Estimates for ideal, clean interfaces

Q: What does ML-predicted r2SCAN+rVV10 give for Pbcn W2C(111) on Fm-3m TaC(100)?
A: The work of separation is 3.62 J/m².